Compound, Method, Interface dipole [eV]
P-6m2 WN(10-12) on Fm-3m SrF2(111), ML-r2SCAN+rVV10, 1.7
I-42m Cu2HgGeS4(001)/Pm-3m LaAlO3(110), ML-r2SCAN+rVV10, 0.3